Approximate values from a learned model

Within ML-r2SCAN meta-GGA, Vac(Cu) (q = 0) in SrCu2GeS4 (P3221) (Cu-rich) is found to have a ΔE_f of 0.53 eV. Within ML-HSE06 hybrid DFT, the (100) face of AgSbF4 (P213) (from the bulk band edges) is found to have a valence band maximum below the vacuum level of 7.51 eV. Within ML-r2SCAN meta-GGA, Cd4Nb2O9 (P-3c1) (remark: without LO-TO splitting) is found to have a highest optical phonon frequency at Γ of 755 cm⁻¹. Within ML-HSE06 hybrid DFT, BiCoSnO5 (C2/c) is found to have an ε_inf of 5.14.